Output of a DFT surrogate for real and hypothetical materials (not first-principles results):

* a-Al–Si–O–N (23 at.% Al, 15.4 at.% Si, 54.2 at.% O and 7.4 at.% N): ML-r²SCAN+rVV10 (remark: a learned potential made the glass) E 130 GPa
* a-InGeSe (atomic ratio In:Ge:Se = 6:7:87): ML-r²SCAN+rVV10 (remark: a learned potential made the glass) E 14.3 GPa
* a-Hf–B–Si–O (26.9 at.% Hf, 4.1 at.% B, 3.1 at.% Si and 66 at.% O): ML-r²SCAN+rVV10 (remark: a learned potential made the glass) E 132 GPa
* a-Ga–Ge–O (34.8 at.% Ga, 4.3 at.% Ge and 60.9 at.% O): ML-r²SCAN+rVV10 (remark: a learned potential made the glass) E 112 GPa
* a-In–Sn–Bi–O (19 at.% In, 13.4 at.% Sn, 4.9 at.% Bi and 62.7 at.% O): ML-r²SCAN+rVV10 (remark: a learned potential made the glass) E 102 GPa
* a-Ba–Al–Si–O (39.2 at.% Ba, 4.7 at.% Al, 3.3 at.% Si and 52.8 at.% O): ML-r²SCAN+rVV10 (remark: a learned potential made the glass) E 42.2 GPa
* a-Si–Ti–Al–O–N (31.4 at.% Si, 6 at.% Ti, 2.4 at.% Al, 24.1 at.% O and 36.1 at.% N): ML-r²SCAN+rVV10 (remark: a learned potential made the glass) E 173 GPa
* amorphous Si64Al15Ag14B7 oxide: ML-r²SCAN+rVV10 (remark: a learned potential made the glass) E 65 GPa
* a-Al–Hf–Si–O–N (15.2 at.% Al, 13.2 at.% Hf, 11.6 at.% Si, 35.4 at.% O and 24.6 at.% N): ML-r²SCAN+rVV10 (remark: a learned potential made the glass) E 162 GPa
* a-La–Sc–Al–O–N (16 at.% La, 13.1 at.% Sc, 11.9 at.% Al, 53.6 at.% O and 5.3 at.% N): ML-r²SCAN+rVV10 (remark: a learned potential made the glass) E 103 GPa
* a-MgSeS (atomic ratio Mg:Se:S = 53:15:32): ML-r²SCAN+rVV10 (remark: a learned potential made the glass) E 55 GPa
* a-B–Al–O–N (38.2 at.% B, 2.9 at.% Al, 53.6 at.% O and 5.3 at.% N): ML-r²SCAN+rVV10 (remark: a learned potential made the glass) E 42.1 GPa
* amorphous As17Sb20W63: ML-r²SCAN+rVV10 (remark: a learned potential made the glass) E 111 GPa
* FeTaB metallic glass (atomic ratio Fe:Ta:B = 59:21:20): ML-DFT-r2SCAN (remark: a learned potential made the glass; the modulus is about 15% above a fully relaxed glass's) E 179 GPa
* amorphous B65Au35 oxide: ML-r²SCAN+rVV10 (remark: a learned potential made the glass) E 42.8 GPa
* NiAlGe metallic glass (atomic ratio Ni:Al:Ge = 64:16:20): ML-DFT-r2SCAN (remark: a learned potential made the glass; the modulus is about 15% above a fully relaxed glass's) E 113 GPa
* a-Ti–Ba–O (24 at.% Ti, 14.1 at.% Ba and 62 at.% O): ML-r²SCAN+rVV10 (remark: a learned potential made the glass) E 70 GPa
* a-Sn–Lu–Zn–O (22.9 at.% Sn, 9.1 at.% Lu, 4.4 at.% Zn and 63.7 at.% O): ML-r²SCAN+rVV10 (remark: a learned potential made the glass) E 122 GPa
* a-Ga–Sn–Zn–O (18.1 at.% Ga, 12.2 at.% Sn, 9.1 at.% Zn and 60.6 at.% O): ML-r²SCAN+rVV10 (remark: a learned potential made the glass) E 118 GPa
* amorphous Mo59Sr41 oxide: ML-r²SCAN+rVV10 (remark: a learned potential made the glass) E 43.8 GPa
* a-MgSbTe (atomic ratio Mg:Sb:Te = 45:16:39): ML-r²SCAN+rVV10 (remark: a learned potential made the glass) E 37.5 GPa
* a-Si–Sc–P–O–N (23.3 at.% Si, 7.6 at.% Sc, 5.5 at.% P, 47.7 at.% O and 15.9 at.% N): ML-r²SCAN+rVV10 (remark: a learned potential made the glass) E 103 GPa
* a-HfTiBN (atomic ratio Hf:Ti:B:N = 42:26:19:13, 2.027 g/cm3): ML-r²SCAN+rVV10 (remark: a learned potential made the glass) E 142 GPa
* a-Si–Ge–Zr–O–N (25.6 at.% Si, 8.4 at.% Ge, 2.6 at.% Zr, 44.4 at.% O and 19 at.% N): ML-r²SCAN+rVV10 (remark: a learned potential made the glass) E 104 GPa